Surrogate-model predictions for possibly hypothetical materials (not first-principles results):

With ML-DFT (r2SCAN), we obtain for Sc4Te5Sr (P4/mmm) (remark: probably metallic, and in good metals electrons carry most of the heat) a minimum lattice thermal conductivity of 0.56 W/m·K.

With ML-r2SCAN+rVV10 shifted to the HSE06 gap, we obtain for RhAl2Cl8 (I41/acd) a nc(589 nm) of 1.8.

Calculations on CsKCeF6 (P-31c) with ML-r2SCAN shifted to the HSE06 gap yield a direct optical absorption coefficient α at λ = 589 nm of 0 per μm.

Calculations on NiTaO4 (Cm) with ML-r2SCAN+U yield a predicted direct band gap deformation potential ∂Eg,dir/∂ln V of -1.9 eV.

Calculations on the Li3Sb(111) (Fm-3m)/Ru(0001) (P63/mmc) interface with ML-r2SCAN+rVV10 yield a shortest interatomic distance across the interface of 2.5 Å.

With ML-DFT (r2SCAN), we obtain for AlZn15Ga8Sb7Pd7 (P-1) an ωp,max of 4.8 eV.

With ML-DFT (r2SCAN), we obtain for Y4Mg (I4/m) an unscreened Drude ħω_p of 2.4 eV.

Calculations on HfNbAl (P63/mmc) with ML-DFT (r2SCAN) yield an interband contribution to ε2 at 0.5 eV of 45.

Calculations on the NbP(103) (I41md)/BaSnF6(11-20) (R-3) interface with ML-r2SCAN+rVV10 yield a shortest interatomic distance across the interface of 2.1 Å.

Calculations on MnSbN2F6 (Pnma) with ML-hybrid DFT (HSE06) yield a predicted lowest direct bandgap of 3.4 eV.

With ML-r2SCAN+rVV10, we obtain for C12Cs9ScTa2O8 (Cc) a C13 of 19 GPa.

With ML-DFT (r2SCAN), we obtain for Sr14Ga16SiIr9 (P-3m1) a R(450 nm) of 46 %.

Calculations on BiCrTaO6 (Cmm2) with ML-r2SCAN+U yield a predicted energy gap including spin-orbit interaction of 0.1 eV.

Calculations on gamma-Ag3SI with ML-hybrid DFT (HSE06) yield a predicted direct band gap with SOC of 1.6 eV.

Calculations on MgMnZrS4 (Imma) with ML-DFT (r2SCAN) yield a largest on-site spin moment (sphere-integrated) of 4.3 μ_B.

Calculations on Rb10Tb6As4PtBr14 (Pmc21) with ML-r2SCAN+rVV10 yield an electron effective mass along the c axis of 1.2 mₑ.

With ML-DFT (r2SCAN), we obtain for Ti4Ni15Ga (P4/mmm) an energy width ΔE of the hyperbolic window of 0.00 eV.

With ML-DFT (r2SCAN), we obtain for Ti6InBi (P-6m2) a ρ of 6.9 g/cm3.

With ML-r2SCAN+rVV10, we obtain for the CaO2(001) (I4/mmm)/Ba2ZnN2(001) (I4/mmm) interface, fit 3 a shortest interatomic distance across the interface of 2.5 Å.

With ML-r2SCAN shifted to the HSE06 gap, we obtain for YHfO2N (P21/c) a n at 589 nm of 2.3.

Calculations on BO2F3 (C2/c) with ML-r2SCAN+rVV10 yield a conduction-band density-of-states effective mass of 14 mₑ.

Calculations on C15H14O4 (Pca21) with ML-r2SCAN+rVV10 shifted to the HSE06 gap yield a RI (long-wavelength limit) of 1.8.

Calculations on I222 Ag2BaSnSe4(001) on Fm-3m MgS(100) with ML-r2SCAN+rVV10 yield an interfacial dipole shift of 0.2 eV.

Calculations on Ba2AlGaO6 (R-3m) (300 K) with ML-DFT (r2SCAN) yield a lattice contribution to the thermal conductivity with 100 nm grains of 2.6 W/m·K.